Rough figures, taken from calculations and perturbed at random

Q: What does approximate HSE06 give for the (Sc_Zr + Y_Zr) complex in m-O₂Zr (remark: the host may rearrange around Sc_Zr–Y_Zr(0))?
A: The (0/2−) thermodynamic transition level below the conduction band edge is 4.08 eV.

Q: What does approximate HSE06 give for the (Ge_Si + V_N) complex in β-N₄Si₃ (P6₃/m, no. 176)?
A: The (0/−) thermodynamic transition level below the conduction band edge is 2.08 eV.